compound; symmetry; system; functional; result
Br6PuRb; R-3, No. 148; (11-20) surface plane; an ML model of the study of adsorption in HSE06+D4 (starting from r²SCAN+rVV10's structures); adsorption energy of CO by HSE06+D4 -0.16 eV
BiEr29N4Sc6; P3m1, No. 156; (11-22) surface plane; ML-RPBE; adsorption energy of Cl by RPBE -3.08 eV
Hf3RhSb7; Pnma, No. 62; (011) surface plane; ML-RPBE; adsorption energy of N by RPBE -0.52 eV
AgCuGa2O4; P-6m2; (20-21) surface; ML-r2SCAN; adsorption energy of H by r2SCAN -0.07 eV
Sc4CoIr2; R-3m; (0001) surface; an ML model of the study of adsorption in HSE06+D4 (starting from r²SCAN's structures); adsorption energy of H by HSE06+D4 -0.82 eV
CrFe2Pt; I4/mmm, No. 139; (001) surface plane; ML-RPBE; adsorption energy of OH by RPBE -0.63 eV
ThCr2Si2-type Ir2Si2Y; -; (215) surface plane; ML-RPBE; adsorption energy of CO by RPBE -1.62 eV
As3InW4; R3, No. 146; (12-32) surface plane; ML-RPBE; adsorption energy of S by RPBE -1.36 eV
As2Mo; Pnnm, No. 58; (011) surface plane; an ML model of the study of adsorption in HSE06+D4 (starting from r²SCAN's structures); adsorption energy of OH by HSE06+D4 -0.14 eV
As2In2Se7Zn7; F222, No. 22; (131) surface plane; ML-r2SCAN; adsorption energy of O by r2SCAN 1.29 eV
V5Si3C; P63/mcm; (11-20) surface; an ML model of the study of adsorption in HSE06 (starting from r²SCAN's structures); adsorption energy of H by HSE06 -0.85 eV
Al3LaTe6; P2/c, No. 13; (111) surface plane; an ML model of the study of adsorption in HSE06 (starting from r²SCAN+rVV10's structures); adsorption energy of CO by HSE06 -0.46 eV
MnCr4Sn4Ir2Pd; R-3m; (10-14) surface; ML-RPBE; adsorption energy of H by RPBE -0.42 eV
MnNiZn6; P4/mmm; (103) surface; an ML model of the study of adsorption in HSE06+D4 (starting from r²SCAN's structures); adsorption energy of CO by HSE06+D4 -1.49 eV
KO4SnY; Pnma, No. 62; (112) surface plane; ML-RPBE; adsorption energy of H by RPBE -0.35 eV
Cu2InGaSeS3; P1; (10-1) surface; ML-RPBE; adsorption energy of H by RPBE 0.28 eV